Approximate values: calculated results with some random noise added.

The approximate DFT-r2SCAN number for the upper bound on the migration barrier (in all three dimensions) of Sb diffusing interstitially in HfSiO₄ (I4₁/amd, zircon-type, 1- charge state) is 1.5 eV.
Method: approximate DFT-r2SCAN; property: upper bound on the migration barrier (in all three dimensions); structure: Sb diffusing interstitially in ordered Si₀.₅Ge₀.₅ (F4̄3m, ordered zinc-blende, 1- charge state); value: about 0.94 eV.
We report the approximate DFT-r2SCAN upper bound on the migration barrier (in all three dimensions) for migration of the N_O–V_O pair in HfO₂ (Pca2₁, polar orthorhombic, 1+ charge state) as 2.29 eV.
Evaluating the upper bound on the migration barrier (within the (1 0 0) plane) for migration of the As_N–V_N pair in Si₂N₂O (Cmc2₁, orthorhombic, 1+ charge state) (remark: The program warned of excitonic_instability at the lowest form or on the highest hop, so an electronic state may not be the lowest; At the highest saddle the closed shell isn't the lowest electronic state) with approximate DFT-r2SCAN gives 4.7 eV.
The value we adopt for the approximate DFT-r2SCAN upper bound on the migration barrier (in all three dimensions) of C diffusing interstitially in HfO₂ (P2₁/c, monoclinic, 2- charge state) is about 1.86 eV.
When Li diffusing interstitially in BeO (P6₃mc, wurtzite, 1+ charge state) is treated with approximate DFT-r2SCAN, the upper bound on the migration barrier (in all three dimensions) is 1.68 eV.
We consider Sn diffusing interstitially in AlN (P6₃mc, wurtzite, neutral charge state) (remark: r2SCAN's barrier changed by +0.33 eV from the smaller supercell to the larger, so it may not be converged in the cell's size), for which the approximate DFT-r2SCAN upper bound on the migration barrier (in all three dimensions) is about 1.50 eV.
If approximate DFT-r2SCAN is used for migration of the Zr_Hf–V_Hf pair in HfO₂ (P2₁/c, monoclinic, 4- charge state), the resulting upper bound on the migration barrier (in all three dimensions) is about 4.05 eV.
The approximate DFT-r2SCAN number for the upper bound on the migration barrier (in all three dimensions) of Si migration by the interstitial mechanism in BeO (P63mc, wurtzite, charge 0) (remark: The test that the top is a first-order saddle didn't settle) is about 1.24 eV.
With the approximate DFT-r2SCAN functional, the upper bound on the migration barrier (in all three dimensions) for migration of the Zr_Ti–V_Ti pair in TiO₂ (P4₂/mnm, rutile, 4- charge state) works out to about 3.4 eV.
In this work, the upper bound on the migration barrier (in all three dimensions) for migration of the Se_As–V_As pair in ordered In₀.₅Ga₀.₅As (P4̄m2, ordered zinc-blende, 2+ charge state) (remark: The guest and the vacancy have formal charges of one sign, so they may repel, and be kept together only by the definition) at the approximate DFT-r2SCAN level is about 2.46 eV.
The upper bound on the migration barrier (in all three dimensions) obtained with approximate DFT-r2SCAN for migration of the As_N–V_N pair in Si₃N₄ (P6₃/m, β-phase, 1+ charge state) is 5.6 eV.
The short answer is that the approximate DFT-r2SCAN upper bound on the migration barrier (within the (2 0 -1) plane) for F diffusing interstitially in Ga₂O₃ (C2/m, β-phase, 1+ charge state) (remark: The lowest form's or the saddle's largest moves, in the smaller cell and then in HSE06, add up to over 0.8 Å, so HSE06's value is less sure; At the highest saddle the closed shell isn't the lowest electronic state) is about 3.33 eV.
Turning to S migration by the interstitial mechanism in GeO2 (P3121, α-quartz, charge 0), the approximate DFT-r2SCAN upper bound on the migration barrier (in all three dimensions) amounts to 1.66 eV.
What does approximate DFT-r2SCAN give for the upper bound on the migration barrier (in all three dimensions) of Zn diffusing interstitially in Al₂O₃ (C2/m, θ-phase, neutral charge state)? 3.3 eV.
For migration of the B_C–V_C pair in SiC (P6₃mc, 4H, 1- charge state), the approximate DFT-r2SCAN upper bound on the migration barrier (in all three dimensions) is about 4.3 eV.
As for Sb diffusing interstitially in SiC (P6₃mc, 4H, 3+ charge state), the upper bound on the migration barrier (in all three dimensions) with approximate DFT-r2SCAN comes out at 3.9 eV.
